According to ML-r2SCAN, the Ru(Tc) alloy at 550 K has an intergranular segregation free energy of -0.09 eV. According to ML-r2SCAN, Ca4Al2Si2O11 in C2 has an electron effective mass of 0.52 m_0. According to ML-r2SCAN, KLiCuTaS4 in Ama2 has a lattice contribution to the thermal conductivity at 300 K (directional average, single isotope per element, r2SCAN + BTE) of 0.66 W m-1 K-1. According to ML-r2SCAN+rVV10, a Rh(111) coating on LiF(110) (remark: this method failed a lab check) has a work of separation of 0.64 J/m^2. According to ML-HSE06, GaZrF5 in P21/c has an estimated electronic band gap of 4.48 eV. At the ML-r2SCAN level, melt-quenched amorphous Si0.7Ti0.23Al0.07O1.087N0.585 (remark: a learned potential made the glass) shows a DC dielectric constant of 8.7. According to ML-PBEsol, a (0001)-oriented surface of Ag2IrCu3 in R-3m has a specific surface energy of 1.39 J/m^2. According to ML-r2SCAN, K2Mg2Si2O7 in P-31m (remark: without LO-TO splitting) has a maximum zone-center phonon frequency (no LO-TO splitting) of 987 1/cm.